Neural-network predictions for known or invented materials

| Formula | Method | Remark | Effective metal work function [eV] |
|---|---|---|---|
| AgIr on amorphous ZrO2 with 4.5 O/nm² between them | ML-r²SCAN | a learned potential made the glass; this method failed a lab check | 5.23 |
| largely disordered HfRu on amorphous Al2O3 with 4.5 O/nm² between them | ML-r²SCAN | a learned potential made the glass; this method failed a lab check | 4.01 |
| La₃V/amorphous ZrO₂ gate stack | ML-r²SCAN | a learned potential made the glass; this method failed a lab check | 3.58 |
| Ru₃Mn/amorphous SiO₂ gate stack | ML-r²SCAN | a learned potential made the glass; this method failed a lab check | 4.38 |
| In3Re on amorphous HfO2 | ML-r²SCAN | a learned potential made the glass; this method failed a lab check | 3.97 |
| crystalline BiTi/amorphous ZrO₂ gate stack, interfacial oxygen 4.5 nm⁻² | ML-r²SCAN | a learned potential made the glass; this method failed a lab check | 3.79 |
| GaNb on amorphous Al2O3 with 7 O/nm² between them | ML-r²SCAN | a learned potential made the glass; this method failed a lab check | 4.97 |
| Ni₃W/amorphous Al₂O₃ gate stack | ML-r²SCAN | a learned potential made the glass; this method failed a lab check | 4.34 |
| crystalline Ti3AlN4 on amorphous HfO2 with 2 O/nm² between them | ML-r²SCAN | a learned potential made the glass; this method failed a lab check | 4.15 |
| Al3Ag on amorphous ZrO2 | ML-r²SCAN | a learned potential made the glass; this method failed a lab check | 3.61 |
| SiZr/amorphous HfSiO₄ gate stack | ML-r²SCAN | a learned potential made the glass; this method failed a lab check | 3.93 |
| Cd on amorphous SiO2 | ML-r²SCAN | a learned potential made the glass; this method failed a lab check | 3.84 |
| Ta₃Ir/amorphous ZrO₂ gate stack | ML-r²SCAN | a learned potential made the glass; this method failed a lab check | 3.95 |
| V₃Ir/amorphous ZrO₂ gate stack | ML-r²SCAN | a learned potential made the glass; this method failed a lab check | 4.07 |
| largely disordered HfRu/amorphous ZrO₂ gate stack, interfacial oxygen 2 nm⁻² | ML-r²SCAN | a learned potential made the glass; this method failed a lab check | 3.69 |
| NiV on amorphous ZrO2 | ML-r²SCAN | a learned potential made the glass; this method failed a lab check | 4.14 |